Task: estimate the ML-r²SCAN+rVV10 result for amorphous Si46Y30P24 oxynitride with 43% N (remark: a learned potential made the glass).
Answer: Young's modulus 122 GPa

Task: estimate the ML-r²SCAN+rVV10 result for Hf-Sr-O glass (cation ratio Hf:Sr = 87:13) (remark: a learned potential made the glass).
Answer: Young's modulus 132 GPa

Q: What does ML-r²SCAN+rVV10 give for Se-Ge-Ga glass (31 at.% Ge and 12 at.% Ga, balance Se) (remark: a learned potential made the glass)?
A: The Young's modulus is 27.4 GPa.

Q: What does ML-r²SCAN+rVV10 give for amorphous Hf51Fe49 oxynitride with 8% N (remark: a learned potential made the glass)?
A: The Young's modulus is 128 GPa.

Task: estimate the ML-r²SCAN+rVV10 result for tin germanium tungsten oxide glass (Sn0.43Ge0.33W0.24O2.24) (remark: a learned potential made the glass).
Answer: Young's modulus 68 GPa

Q: What does ML-r²SCAN+rVV10 give for barium aluminum oxide glass (Ba0.54Al0.46O1.23) (remark: a learned potential made the glass)?
A: The Young's modulus is 57 GPa.

Q: What does ML-r²SCAN give for glassy Mo-Ta-B (16 at.% Ta and 10 at.% B, balance Mo) (remark: a learned potential made the glass; the modulus is about 15% above a fully relaxed glass's)?
A: The Young's modulus is 178 GPa.

Task: estimate the ML-r²SCAN+rVV10 result for H-Hf glass (45 at.% Hf, balance H, density 1.720 g/cm³) (remark: a learned potential made the glass).
Answer: Young's modulus 106 GPa

Task: estimate the ML-r²SCAN+rVV10 result for As-Se-Ge glass (27 at.% Se and 26 at.% Ge, balance As) (remark: a learned potential made the glass).
Answer: Young's modulus 29.6 GPa

Task: estimate the ML-r²SCAN+rVV10 result for Ni-H-B glass (34 at.% H and 32 at.% B, balance Ni, density 2.374 g/cm³) (remark: a learned potential made the glass).
Answer: Young's modulus 208 GPa

Q: What does ML-r²SCAN+rVV10 give for Te-Ge-Sb glass (33 at.% Ge and 6 at.% Sb, balance Te) (remark: a learned potential made the glass)?
A: The Young's modulus is 23.8 GPa.

Q: What does ML-r²SCAN+rVV10 give for amorphous As9Se91 (remark: a learned potential made the glass)?
A: The Young's modulus is 11.9 GPa.

Task: estimate the ML-r²SCAN+rVV10 result for tellurium zirconium barium oxide glass (Te0.46Zr0.45Ba0.09O1.91) (remark: a learned potential made the glass).
Answer: Young's modulus 61 GPa

Task: estimate the ML-r²SCAN+rVV10 result for Te-Ge-As-Sb glass (23 at.% Ge, 12 at.% As and 5 at.% Sb, balance Te) (remark: a learned potential made the glass).
Answer: Young's modulus 21.2 GPa

Q: What does ML-r²SCAN give for glassy Co-Lu-Fe-Zr (9 at.% Lu, 6 at.% Fe and 4 at.% Zr, balance Co) (remark: a learned potential made the glass; the modulus is about 15% above a fully relaxed glass's)?
A: The Young's modulus is 134 GPa.

Q: What does ML-r²SCAN+rVV10 give for Si32.1Ca7O40.2N20.7 glass (remark: a learned potential made the glass)?
A: The Young's modulus is 110 GPa.

Q: What does ML-r²SCAN+rVV10 give for (Ti0.51Sn0.49)O2 glass (remark: a learned potential made the glass)?
A: The Young's modulus is 124 GPa.

Q: What does ML-r²SCAN+rVV10 give for Si31.6B2.6La1.5Ba1.1O49.4N13.9 glass (remark: a learned potential made the glass)?
A: The Young's modulus is 87 GPa.

Q: What does ML-r²SCAN+rVV10 give for N-W-C-H glass (44 at.% W, 5 at.% C and 5 at.% H, balance N, density 2.951 g/cm³) (remark: a learned potential made the glass)?
A: The Young's modulus is 394 GPa.

Task: estimate the ML-r²SCAN+rVV10 result for amorphous C43B27H18N12 at 2.111 g/cm³ (remark: a learned potential made the glass).
Answer: Young's modulus 195 GPa

Q: What does ML-r²SCAN+rVV10 give for Al22.8Si9.2Ti8O42.6N17.4 glass (remark: a learned potential made the glass)?
A: The Young's modulus is 158 GPa.

Q: What does ML-r²SCAN+rVV10 give for amorphous Sr95H5 at 2.219 g/cm³ (remark: a learned potential made the glass)?
A: The Young's modulus is 21.8 GPa.

Q: What does ML-r²SCAN+rVV10 give for amorphous La45Se39Ti16 oxide (remark: a learned potential made the glass)?
A: The Young's modulus is 59 GPa.

Task: estimate the ML-r²SCAN+rVV10 result for Al-Te-Se glass (31 at.% Te and 30 at.% Se, balance Al) (remark: a learned potential made the glass).
Answer: Young's modulus 31.9 GPa

Task: estimate the ML-r²SCAN result for Ti-Si-B glass (24 at.% Si and 17 at.% B, balance Ti) (remark: a learned potential made the glass; the modulus is about 15% above a fully relaxed glass's).
Answer: Young's modulus 164 GPa

Q: What does ML-r²SCAN+rVV10 give for hafnium silicon yttrium oxide glass (Hf0.57Si0.23Y0.2O1.9) (remark: a learned potential made the glass)?
A: The Young's modulus is 121 GPa.

Q: What does ML-r²SCAN give for glassy Fe-P-Si (14 at.% P and 8 at.% Si, balance Fe) (remark: a learned potential made the glass; the modulus is about 15% above a fully relaxed glass's)?
A: The Young's modulus is 151 GPa.

Q: What does ML-r²SCAN give for glassy Fe-Zr-Si (20 at.% Zr and 18 at.% Si, balance Fe) (remark: a learned potential made the glass; the modulus is about 15% above a fully relaxed glass's)?
A: The Young's modulus is 134 GPa.

Q: What does ML-r²SCAN+rVV10 give for amorphous Nb56H15N20B9 at 2.613 g/cm³ (remark: a learned potential made the glass)?
A: The Young's modulus is 245 GPa.

Q: What does ML-r²SCAN+rVV10 give for gallium tin aluminum oxide glass (Ga0.36Sn0.34Al0.3O1.67) (remark: a learned potential made the glass)?
A: The Young's modulus is 137 GPa.

Task: estimate the ML-r²SCAN+rVV10 result for (Al0.7Ga0.3)2O3 glass (remark: a learned potential made the glass).
Answer: Young's modulus 147 GPa

Task: estimate the ML-r²SCAN+rVV10 result for O-Ga glass (29 at.% Ga, balance O) (remark: a learned potential made the glass).
Answer: Young's modulus 92 GPa